# Output of a DFT surrogate for possibly hypothetical materials

[ML-r2SCAN with HSE06 band edges] film of LaSe on ZnS(110) (remark: this method failed a lab check): electron barrier height = 1.01 eV
[ML-r2SCAN with HSE06 band edges] film of Pd3P on 3C-SiC(110) (remark: this method failed a lab check): electron barrier height = 0.57 eV
[ML-r2SCAN with HSE06 band edges] VGe2 on 3C-SiC(110) (remark: this method failed a lab check): electron barrier height = 0.53 eV
[ML-r2SCAN with HSE06 band edges] film of AuGa2 on SiGe(100) (remark: this method failed a lab check): electron barrier height = 0.83 eV
[ML-r2SCAN with HSE06 band edges] film of PdGa5 on GaAs(100) (remark: this method failed a lab check): electron barrier height = 0.73 eV
[ML-r2SCAN with HSE06 band edges] film of Ti3AlC2 on ZnO(0001) (remark: this method failed a lab check): electron barrier height = -0.52 eV
[ML-r2SCAN with HSE06 band edges] ZrAs on CdS(0001) (remark: this method failed a lab check): electron barrier height = -0.18 eV
[ML-r2SCAN with HSE06 band edges] film of ZrGe on diamond(110) (remark: this method failed a lab check): electron barrier height = 4.25 eV
[ML-r2SCAN with HSE06 band edges] film of NbSn2 on Si(110), with segregated N (remark: this method failed a lab check): electron barrier height = 0.50 eV
[ML-r2SCAN with HSE06 band edges] film of Nb2AlC on α-Ga2O3(11-20) (remark: this method failed a lab check): electron barrier height = 0.23 eV
[ML-r2SCAN with HSE06 band edges] film of VNi2 on β-Ga2O3(001) (remark: this method failed a lab check): electron barrier height = 0.20 eV
[ML-r2SCAN with HSE06 band edges] RhO2 on AlGaN2(10-10) (remark: this method failed a lab check): electron barrier height = 2.56 eV
[ML-r2SCAN with HSE06 band edges] PtCoO2 on 6H-SiC(0001) (remark: this method failed a lab check): electron barrier height = 1.60 eV
[ML-r2SCAN with HSE06 band edges] film of TiAl3 on AlGaSb2(110) (remark: this method failed a lab check): electron barrier height = 0.37 eV
[ML-r2SCAN with HSE06 band edges] RhBi2 on InGaAs2(110) (remark: this method failed a lab check): electron barrier height = 0.05 eV
[ML-r2SCAN with HSE06 band edges] film of ErAu on BeTe(001) (remark: this method failed a lab check; 4f levels left out): electron barrier height = 1.21 eV